Learned estimates of DFT results for known or invented materials (not simulated directly).

- Ag₄CaP₂ (space group #65): ML-r²SCAN incompressibility 82 GPa